# Values estimated by a neural network for real and hypothetical materials (not simulated directly)

Dy2Mg2Si3SeO10 (space group Cmcm) (300 K) was studied in ML-r²SCAN, where its volumetric heat capacity at constant volume equals 2.30 MJ/(m³ K).
Within ML-r²SCAN, ScMnFe3Co (space group I4/mmm) is found to have a single-crystal elastic constant C44 of 74.3 GPa.
Within ML-r²SCAN+rVV10, Ba2MnAsP (space group Imm2) (300 K) is found to have an anharmonic linewidth/frequency (heat-capacity-weighted, %) of 1.72.
Within ML-r²SCAN+rVV10, Cs5K10Li6Cu9As10 (space group R-3m) is found to have a density of states effective mass of holes of 4.7 m_0.
CaMg8Pd4 (space group I4/mmm) was studied in ML-r²SCAN, where its minimum unscreened ħω_p over polarizations equals 4.67 eV.
Within ML-r²SCAN, LaAlGaBPt2 (space group Ibam) is found to have a DOS(E_F) of 0.409 per eV per atom.
Ag8SiTe6 (space group Pmn21) (300 K) was studied in ML-r²SCAN+rVV10, where its τ_median of heat-conducting phonons equals 5.9 ps.
KSmPdO3 (space group C2/m) was studied in ML-r²SCAN, where its Young's modulus E equals 118 GPa.
Within ML-r²SCAN+rVV10 shifted to the HSE06 gap, C9I14CuN5S3 (space group P63/m) is found to have a direct absorption onset at α = 1 μm⁻¹ of 1.88 eV.
Within ML-r²SCAN+rVV10 shifted to the HSE06 gap, Cd5ZnCl12 (space group C2/m) is found to have a direct absorption onset at α = 10 μm⁻¹ of 5.91 eV.
Within ML-r²SCAN, NbCuBi (space group I4/mmm) is found to have an ω_p,max of 5.33 eV.
Within ML-r²SCAN, TmPdSi2 (space group Cmcm) is found to have a single-crystal elastic constant C66 of 54.4 GPa.
Sc3SbSe2 (space group C2/c) was studied in ML-r²SCAN, where its 400–700 nm absorption cross section per volume of a sphere in water in the small-particle limit equals 15.8 μm²/μm³.
Ba2GaNbO6 (space group Fm-3m) was studied in ML-HSE, where its predicted E_g (direct) equals 4.89 eV.
Within ML-r²SCAN, La2CoAgAu (space group P4/mmm) is found to have a volume per atom of 24.7 Å3/atom.
NaNpTaO6 (space group Imma) was studied in ML-r²SCAN, where its volume per atom equals 15.1 Å3/atom.
Pt3In5Bi (space group C2/c) was studied in ML-r²SCAN, where its v_F,rms equals 7.55 ×10⁵ m/s.
Within ML-r²SCAN+U and HSE06, LiVO(PO4) (space group C2/m) is found to have an index of refraction of 1.88.
Within ML-r²SCAN, CaNbCd2 (space group Pnma) is found to have a hyperbolic bandwidth of 0.000 eV.
HfRu2Cu (space group P4/mmm) was studied in ML-r²SCAN, where its single-crystal elastic constant C13 equals 177 GPa.
Within ML-r²SCAN, SrCa2Be6 (space group P6/mmm) is found to have a cohesive energy (E_coh) of 2.99 eV atom⁻¹.
a-Ag26Ge9Si65 was studied in ML-r²SCAN+rVV10 (remark: a learned potential made the glass), where its average bond length equals 2.591 Å.
Ti2Ga3Cu3Ni8Pd8 (space group Pm) was studied in ML-r²SCAN, where its single-crystal elastic constant C13 equals 146 GPa.
Within ML-r²SCAN+rVV10 with HSE06 band edges, a S vacancy defect in As2S3 (diarsenic trisulfide) (space group Ia-3) (at the chemical potential limit most favorable to the defect) (remark: further charges may be stable) is found to have a ΔE_f(q = +1) with the Fermi energy at the VBM of 0.66 eV.
Within ML-r²SCAN+U, Ca2CrO3(SiO4) (space group Cm) is found to have an electron effective mass m_n* (density of states) of 12.2 m_0.
Within ML-r²SCAN, Mg9CoAg5Au (space group Cmmm) is found to have a density of states at the Fermi energy of 0.298 per eV per atom.
Within ML-r²SCAN, Hf5PbIr4 (space group P4/mmm) is found to have a hyperbolic bandwidth of 0.000 eV.
Within ML-r²SCAN+SOC, KLi2ThHgAs3 (space group P-6m2) is found to have a VB spin splitting of 6.74 meV.
Within ML-r²SCAN+rVV10, NiAl(110)/NbSi2(11−21) (remark: this method failed a lab check) is found to have a Young–Dupré contact angle of 57 °.
Within ML-r²SCAN+rVV10, Cu3Au(111) on V-ended V3Si(001) (A15 structure) (remark: this method failed a lab check) is found to have a Young–Dupré contact angle of 2 °.
Within ML-r²SCAN+rVV10, Ag2SiTe3 (space group Cmc21) (300 K) is found to have a 90% quantile of the κ_L-weighted phonon frequency distribution of 73.9 cm-1.
Within ML-r²SCAN shifted to the HSE06 gap, Na2CaZnCl2F4 (space group P4mm) is found to have a long-wavelength index of refraction of 1.539.